Estimates, from a fitted model

# ML-estimated average atomic volume [Å³]; ML-estimated thermal conductivity [W/(m K)]; ML-estimated Debye temperature [K]; ML-estimated bulk modulus [GPa]; ML-estimated heat of formation [eV/atom]
Nb<sub>3.9</sub>Ge<sub>0.1</sub> | 17.99 31.2 276 179 -0.06
Ga<sub>2</sub>Ge<sub>2</sub>O<sub>8</sub>Si | 13.14 3.66 436 96 -2.28
TmCd<sub>4</sub>B<sub>3</sub>O<sub>10</sub> (Cm, monoclinic) | 11.75 2.19 369 123 -2.28
TaH<sub>6</sub>C<sub>8</sub>S<sub>4</sub> | 14.13 2.70 211 10.5 -0.02
H<sub>8</sub>C<sub>2</sub>SBr<sub>3</sub>O<sub>3</sub> | 13.77 0.99 195 10.3 -0.59
Zr3Si6H16S2NO10 | 12.88 1.71 332 24.8 -1.42
Tb<sub>2</sub>CdCrO<sub>6</sub> | 12.24 2.16 395 168 -2.91
TiLi<sub>4</sub>Se<sub>4</sub> | 22.0 1.92 248 25.9 -1.33